Estimates from a network trained on simulations for materials that may not exist (not calculations)

barium magnesium tetrafluoride (Cmc2_1, #36), Te_F center
functional: ML-r2SCAN with HSE06 band edges
remark: further charges may be stable
charge-state transition level (+1/0) referenced to the VBM: 3.81 eV

ordered Ba0.5Ca0.5PdO3 (Amm2, #38), at 300 K
functional: ML-r2SCAN
isotopically pure κph: 9.0 W/mK

Ca4In5Te5As4 (P2/m, #10)
functional: ML-HSE06 with spin–orbit coupling
effective mass of a hole (m*h): 0.57 m_e

CaF2(110) contacted by TiAlN2(001) [rock salt (100)]
functional: ML-r2SCAN+rVV10 with HSE06 band edges
remark: this method failed a lab check
barrier height ΦBn: 1.37 eV